Estimates for ideal, clean interfaces

surrogate r²SCAN+rVV10 run on Pmmn Cu3Sn(001) on Pnma PtSi(011) finished: W_sep = 1.89 J/m2
surrogate r²SCAN+rVV10 run on perovskite YScO3(110)/monoclinic ScAl3N4(010) [wurtzite (11-20)] interface finished: W_sep = 2.57 J/m2
surrogate r²SCAN+rVV10 run on tetragonal Cu2CdSnS4(001)/cubic CuBr(100) interface finished: W_sep = 0.84 J/m2
surrogate r²SCAN+rVV10 run on P63/mcm Hf5Si3(10-10) on P6/mmm NbAu2(10-10) finished: W_sep = 4.44 J/m2
surrogate r²SCAN+rVV10 run on LiYF4(101)/NiAl(110) interface (remark: this method failed a lab check: a work of adhesion's change between two substrates) finished: W_sep = 0.47 J/m2
surrogate r²SCAN+rVV10 run on tetragonal AcOBr(001)/cubic PbSe(100) interface finished: W_sep = 0.43 J/m2
surrogate r²SCAN+rVV10 run on hexagonal AlN(10-10)/cubic K2PtCl6(100) interface finished: W_sep = 0.56 J/m2
surrogate r²SCAN+rVV10 run on cubic Li3Sb(110)/rhombohedral NaRhO2(0001) interface finished: W_sep = 0.73 J/m2
surrogate r²SCAN+rVV10 run on anti-ThCr2Si2-type Gd2BiO2(103)/cubic Co2MnGa(110) interface finished: W_sep = 1.77 J/m2
surrogate r²SCAN+rVV10 run on trigonal Ni2In3(10-10)/cubic YB12(111) interface finished: W_sep = 3.42 J/m2
surrogate r²SCAN+rVV10 run on rhombohedral AgScO2(01-12)/orthorhombic KO(110) interface finished: W_sep = 0.95 J/m2
surrogate r²SCAN+rVV10 run on P4/mbm YB4(100) on Fm-3m Cu(111) finished: W_sep = 2.49 J/m2
surrogate r²SCAN+rVV10 run on tetragonal Nb4N5(001)/β-Mn-type Mo3Al2C(100) interface finished: W_sep = 3.6 J/m2
surrogate r²SCAN+rVV10 run on β′-NbRu(110)/cubic TaN(100) interface finished: W_sep = 3.54 J/m2
surrogate r²SCAN+rVV10 run on Pnma TiSi(110) on R3m GeTe(11-20) (remark: this method failed a lab check: work of separation) finished: W_sep = 1.3 J/m2
surrogate r²SCAN+rVV10 run on Pm-3m NiAl(111) on Fm-3m AcH2(111) finished: W_sep = 2.88 J/m2
surrogate r²SCAN+rVV10 run on tetragonal MnO2(110)/cubic PbS(100) interface finished: W_sep = 0.9 J/m2
surrogate r²SCAN+rVV10 run on cubic Cu3Au(100)/trigonal PtSe2(0001) interface finished: W_sep = 1.47 J/m2
surrogate r²SCAN+rVV10 run on TiN(110)/Be(0001) interface (remark: this method has passed no lab check, and failed one on pairs that react) finished: W_sep = 2.86 J/m2
surrogate r²SCAN+rVV10 run on fcc Rh(111)/monoclinic VS4(11-1) interface (remark: this method failed a lab check: work of separation) finished: W_sep = 1.99 J/m2
surrogate r²SCAN+rVV10 run on Bi(0001) on Si2N2O(110) (sinoite structure) (remark: this method failed its lab check) finished: W_sep = 0.51 J/m2
surrogate r²SCAN+rVV10 run on orthorhombic YGe(010)/orthorhombic Pd3Te2(110) interface finished: W_sep = 2.44 J/m2
surrogate r²SCAN+rVV10 run on C49 ZrSi2(021)/cubic CoAl(110) interface finished: W_sep = 3.38 J/m2
surrogate r²SCAN+rVV10 run on cubic GeTe(111)/zircon-type TbAsO4(100) interface finished: W_sep = 0.37 J/m2
surrogate r²SCAN+rVV10 run on cubic Cu3VS4(110)/cubic ScPdSb(110) interface finished: W_sep = 1.24 J/m2
surrogate r²SCAN+rVV10 run on Pm-3m ThRh3(100) on I4mm Pb2ZrTiO6(110) [perovskite (100)] (remark: this method failed a lab check: work of separation) finished: W_sep = 2.64 J/m2
surrogate r²SCAN+rVV10 run on F-43m CdTe(110) on P-43m Cu3NbS4(110) finished: W_sep = 0.61 J/m2
surrogate r²SCAN+rVV10 run on cubic antiperovskite Ca3PN(100)/tetragonal MgF2(100) interface finished: W_sep = 0.93 J/m2
surrogate r²SCAN+rVV10 run on rock-salt InTe(110)/rhombohedral LaCuO3(11-20) interface finished: W_sep = 1.37 J/m2
surrogate r²SCAN+rVV10 run on IrO2(110)/Cr(110) interface (remark: this method has passed no lab check, and failed one on pairs that react) finished: W_sep = 4.3 J/m2
surrogate r²SCAN+rVV10 run on cubic SrMnO3(110)/half-Heusler YNiSb(110) interface finished: W_sep = 2.24 J/m2
surrogate r²SCAN+rVV10 run on Pnnm InS(101) on I-42d MgGeAs2(100) finished: W_sep = 0.77 J/m2